Approximate values: calculated results with some random noise added.

For a system consisting of a complex of oxygen-site nitrogen and oxygen-site carbon in monoclinic HfZrO4 (No. 7, ordered arrangement of the alloy atoms) (remark: C_O–N_O(+5) may not be converged; a level of C_O–N_O may be missing), the approximate HSE06 (+5/+3) thermodynamic transition level above the valence band edge is about 2.56 eV.
This section concerns a complex of an oxygen monovacancy and lanthanum-site yttrium in hexagonal La2O3, whose (+1/0) thermodynamic transition level above the valence band edge in approximate PBE0 is 4.29 eV.
When a complex of a silicon monovacancy and silicon-site hafnium in low quartz (SiO2) (remark: the host may rearrange around Hf_Si–v_Si(-1); Hf_Si–v_Si can rearrange into a lower defect) is treated with approximate PBE0, the (0/-1) thermodynamic transition level above the valence band edge is about 2.46 eV.
Property: (+5/+4) thermodynamic transition level above the valence band edge; system: N on O's site next to interstitial Cu in monoclinic HfO2 (P21/c) (remark: N_O–Cu_i(+5) may not be converged); approximate PBE0 value: about 1.6 eV.
Property: (+1/-1) thermodynamic transition level above the valence band edge; system: Ge on Si's site next to interstitial K in α-quartz SiO2 (P3221) (remark: the host may rearrange around Ge_Si–K_i(-1)); approximate HSE06 value: 5.23 eV.
The (+2/0) thermodynamic transition level above the valence band edge for a complex of hydrogen at an interstitial site and gallium-site tin in monoclinic InGaZnO4 (No. 10, ordered arrangement of the alloy atoms), according to approximate HSE06, is 3.0 eV.
